# Neural-network predictions for known or invented materials

[ML-r2SCAN meta-GGA] (Zn,W)O_x-inserted amorphous SiO2/HfO2 (inserted cations: 75% Zn, 25% W) (remark: a learned potential made the glass; this method failed a lab check; the HfO2 is largely crystalline): threshold-voltage change (ΔV_TH) = -0.221 V
[ML-r2SCAN meta-GGA] amorphous SiO2/HfO2 with an oxide layer of 75% Mo and 25% W (remark: a learned potential made the glass; this method failed a lab check; the HfO2 is largely crystalline): threshold-voltage change (ΔV_TH) = -0.223 V
[ML-r2SCAN meta-GGA] (La,Ga)O_x-inserted amorphous SiO2/HfO2 (inserted cations: 75% La, 25% Ga) (remark: a learned potential made the glass; this method failed a lab check; the HfO2 is largely crystalline): threshold-voltage change (ΔV_TH) = -0.517 V
[ML-r2SCAN meta-GGA] (Be,Tb)O_x-inserted amorphous SiO2/HfO2 (inserted cations: 75% Be, 25% Tb) (remark: a learned potential made the glass; this method failed a lab check; the HfO2 is largely crystalline): threshold-voltage change (ΔV_TH) = -0.086 V